Estimated by a model fitted to DFT

ML-estimated r²SCAN+rVV10 gives monoclinic Ta2Se3(10-1) deposited on hexagonal Nb3Se4(10-10) an interfacial work of separation of 1.46 J/m².
ML-estimated r²SCAN+rVV10 predicts that monoclinic BiO2(11-1) deposited on orthorhombic Cs2P3(001) has an interfacial work of separation of 0.92 J/m².
ML-estimated r²SCAN+rVV10 predicts that the Re(0001)/VSi2(11−21) interface (remark: this method has passed no lab check, and failed one on pairs that react) has an interfacial work of separation of 4.52 J/m².
ML-estimated r²SCAN+rVV10 gives C2/m Lu2Si2O7(110) on P63/mmc BN(0001) an interfacial work of separation of 0.33 J/m².
ML-estimated r²SCAN+rVV10 gives hexagonal Be(10-11) deposited on trigonal SrSb2O6(11-20) (remark: this method failed a lab check: work of separation) an interfacial work of separation of 3.32 J/m².
ML-estimated r²SCAN+rVV10 gives antifluorite Ir2P(111) deposited on L12 TmIn3(110) an interfacial work of separation of 2.79 J/m².
ML-estimated r²SCAN+rVV10 predicts that C2/c Ta2O5(100) on Cmc21 Mg2PN3(100) has an interfacial work of separation of 2.38 J/m².
ML-estimated r²SCAN+rVV10 predicts that hexagonal Hf(0001) deposited on cubic YPt3(110) has an interfacial work of separation of 5.48 J/m².